monoclinic IrTaO4 in P2/c / ML-HSE06, on the structure from r2SCAN+U / optical permittivity ε_opt 6.2